1. Pb₃W on an a-ZrO₂ substrate: ML-r²SCAN (remark: a learned potential made the glass; this method failed a lab check) effective metal work function 4.16 eV
2. SrGa₃Cr₉O₁₉ [#194]: ML-r2SCAN+U average electron effective mass 3.2 m_e
3. K3Li4Y3Ag2Cl18 [R3]: ML-HSE estimated energy band gap 5.34 eV
4. Ba6Cu2Zn [Immm], (110) surface: ML-r²SCAN surface energy 0.37 J/m²
5. In0.25Al0.625Ga0.125N/Al0.25Ga0.75N on GaN(0001): ML-HSE06 with spin–orbit coupling (remark: this method failed a lab check) valence-band offset (first layer minus the second layer) 0.05 eV
6. Mg₃In₂Te₆ [#146], (112̄3) face: ML-r2SCAN+rVV10 surface energy 0.49 J/m²
7. Li2ZnSnTe4 [I-4]: ML-r2SCAN+rVV10 direction-averaged phonon thermal conductivity of the isotopically pure crystal at room temperature from the Boltzmann transport equation with r2SCAN 4.3 W m-1 K-1
8. MgPdTeO₆ [#30]: ML-r²SCAN E_form -1.32 eV atom⁻¹
9. Sr3Hf2MoO9 [P21/m]: ML-r2SCAN+U and PBEsol+U high-frequency dielectric constant 5.03
10. Y(BF₄)₃ [#176]: ML-r²SCAN (remark: without LO-TO splitting) ω_max(Γ) 1259 cm-1
11. W₆SBr₃Cl₇ [#155], (101̄4) face: ML-r2SCAN+rVV10 surface energy 0.36 J/m²
12. DyMn₄In₃ [#115]: ML-r²SCAN ħω_p 2.44 eV